Estimates for ideal, clean interfaces

P6₃mc ZnO (101̄0) with a Pnma TiSi (001) overlayer by ML-r2SCAN+rVV10 (remark: this method failed a lab check: work of separation) => separation work 1.77 J/m2
Fm3̄m Ni (100) with a Pm3̄m Cu₃Au (100) overlayer by ML-r2SCAN+rVV10 => separation work 3.99 J/m2